compound, space group, method, average electron effective mass [m0]
Ba4Sn2PoTe7, P21, ML-r2SCAN+rVV10, 0.44
AuIn5Te8, P-42m, ML-r2SCAN+rVV10, 0.109
Cs9Mn2V3Sb4S20, I-43m, ML-r2SCAN+rVV10, 7.5
C26H31NMo4, P1, ML-r2SCAN+rVV10, 12.7
Yb4Zr3O12, P1, ML-r2SCAN, 48
Lu3Sc9N2O22, P2/c, ML-r2SCAN, 12.6
CaBi2PtO6, R3, ML-r2SCAN, 0.91
Gd10Lu3Ga3O24, I4/mcm, ML-r2SCAN, 0.61
ErYO2(SeO4), P-4, ML-r2SCAN+rVV10, 0.69
Ni3Cr2Si3O12, Ia-3d, ML-r2SCAN+U, 15.3
SnMnF4, Pnc2, ML-r2SCAN+U, 1.01
VO2Cl2·H2O, Pmn21, ML-r2SCAN+rVV10, 6.4
Ag2RhV2S6, P-1, ML-r2SCAN, 4.1
Cd5OS4, I-4m2, ML-r2SCAN, 0.158
Sr3CaTiWO9, P21/m, ML-r2SCAN, 1.07
Bi2CuMnO6, C2, ML-r2SCAN, 1.12
Cs2AgBi, Cmcm, ML-r2SCAN+rVV10, 0.31
La2AlGaSe6, Ama2, ML-r2SCAN+rVV10, 0.93
LiInF6, C2/m, ML-r2SCAN+U, 5.0
As2TeS2, P21, ML-r2SCAN+rVV10, 0.55
RbB4CN3, C2/c, ML-r2SCAN, 0.61
GaHg2Te2SeI, Amm2, ML-r2SCAN+rVV10, 0.199
Ca2AsF, P3m1, ML-r2SCAN+rVV10, 0.48
NaGd4Ag3Te2Se6, P-1, ML-r2SCAN+rVV10, 1.31